Ca1 F6 Ni1 Zn1 (P-31c, #163) was studied in ML-r²SCAN+U, where its saturation magnetisation μ_0M_s equals 0.239 T.
Within ML-r2SCAN, ZnCuAl2S4 (I-42m) is found to have an effective electron mass in the c direction of 0.64 m₀.
Within ML-r2SCAN, Al2 La8 Ni1 (C2/m, #12) is found to have a reflectance (λ = 650 nm) of 63.8 %.
Cl9 Cs3 In2 (R-3c, #167) was studied in ML-r²SCAN+rVV10 shifted to the HSE06 gap, where its n(589 nm) equals 1.78.
zinc hexathiohypodiphosphate (R-3, #148) was studied in ML-r²SCAN+rVV10 and r²SCAN, where its absolute infrared intensity of the most intense band equals 1615 km/mol.
Within ML-r²SCAN with HSE06 band edges, a tin substitutional on nitrogen in trititanium tetranitride (Fd-3m, #227) (remark: further charges may be stable) is found to have a (0/−) defect level below the bottom of the conduction band of 0.32 eV.
Within ML-r2SCAN, Ge1 Ru2 Ti1 (P4/mmm, #123) is found to have an interband imaginary permittivity ε″ at 1.25 eV of 18.6.
Within ML-r²SCAN shifted to the HSE06 gap with spin–orbit coupling, ordered Sc<sub>0.8</sub>Al<sub>0.2</sub>N (Pmn2<sub>1</sub>, #31) is found to have a direct absorption edge (α = 1 μm⁻¹) of 1.99 eV.
ordered K<sub>0.5</sub>Li<sub>0.5</sub>PtRhF<sub>8</sub> (P-1, #2) was studied in ML-r2SCAN, where its amorphous limit of the lattice thermal conductivity equals 0.709 W/m-K.
Within ML-r²SCAN+U, Ag4O7 (P1) is found to have a predicted hydrostatic deformation potential of the gap (dE_g/dlnV) of 0.68 eV.
Mn1 Se4 Y2 (Fd-3m, #227) (at T = 300 K) was studied in ML-r2SCAN, where its lattice thermal diffusivity equals 3.34 mm²/s.
Interstitial O in Ca2IrTaO6 (P21/c) was studied in ML-r²SCAN, against HSE06's band edges, where its deepest defect energy level (above the VBM or below the CBM, whichever is closer) equals 1.12 eV.
Co1 Nb1 Re1 (Imma, #74) was studied in ML-r2SCAN, where its Debye characteristic temperature equals 379 K.
Hf14 Mo3 Ni7 O54 Y2 (P-1, #2) was studied in ML-r²SCAN+U, where its net magnetic moment μ equals 0.004 μB/atom.
Within ML-r2SCAN, Mn3V4GaS12 (Pmm2) is found to have a logarithmic volume derivative of the magnetic moment of 0.42.
Within ML-r2SCAN, Hf1 N2 Sc4 (Cmcm, #63) is found to have a Debye characteristic temperature of 488 K.
As2 Rh1 Zr2 (P6<sub>3</sub>/mmc, #194) was studied in ML-r2SCAN, where its lowest Drude plasma frequency equals 2.71 eV.
Within ML-HSE06 with spin–orbit coupling, the GaAs/GaSb heterojunction, coherently strained to (001)-oriented AlAs<sub>0.375</sub>P<sub>0.625</sub> is found to have a predicted band gap of the second layer of 0.462 eV.
Within ML-r²SCAN+rVV10 and r²SCAN, Mg2Sb3AsSe8 (R-3m) is found to have a highest LO frequency of the IR-active modes of 286 cm⁻¹.
Hf3 In12 Pd3 Ru2 V1 (P-3m1, #164) was studied in ML-r2SCAN, where its elastic stiffness constant C<sub>44</sub> equals 43.5 GPa.
Ag3 As4 In1 Nb2 O16 (P-1, #2) was studied in ML-r²SCAN with spin–orbit coupling, where its spin-splitting coefficient α for conduction electrons equals 0.0000 eV Å.
Within ML-r2SCAN, CaPt2Ga2 (P-3m1) is found to have a real part ε<sub>1</sub> of the complex permittivity for 633 nm light of -7.3.
Within ML-r2SCAN, Ge2 Pt1 Sr2 (P-1, #2) is found to have a spin-orbit-corrected formation energy per atom of -0.79 eV per atom.
Sc5Ti2Pd (I4/mcm) was studied in ML-r2SCAN, where its K equals 70 GPa.
C2 Nb3 Pb1 S2 (R-3m, #166) was studied in ML-r2SCAN, where its root-mean-square Fermi velocity equals 6.23 ×10⁵ m/s.
Within ML-r²SCAN shifted to the HSE06 gap, Cs4 O4 Rh1 (I4/m, #87) is found to have a direct absorption edge (α = 1 μm⁻¹) of 2.48 eV.
Mg3IrCu (Pmmn) was studied in ML-r2SCAN, where its reflectance (λ = 550 nm) equals 59.4 %.
Within ML-r2SCAN, Cu1 Pt1 Rh3 (Cmcm, #63) is found to have a g(E<sub>F</sub>) of 1.19 per eV per atom.
Fe4 O18 Pb1 Sr6 Ta2 (R3m, #160) was studied in ML-r²SCAN shifted to the HSE06 gap, where its direct-transition absorption coefficient α(589 nm) equals 0.0 per μm.
Within ML-r²SCAN+rVV10, tellurium(II) oxide (Pmn2<sub>1</sub>, #31) (at T = 300 K) is found to have a median mean free path of heat-carrying phonons of 14.0 nm.
Within ML-r2SCAN, Mn1 Pt2 (Fd-3m, #227) is found to have an interband imaginary permittivity ε″ at 0.5 eV of 70.
Ni1 Sb2 Y1 (P4/nmm, #129) was studied in ML-r2SCAN, where its opaque-surface solar absorptance α<sub>sol</sub> equals 39.9 %.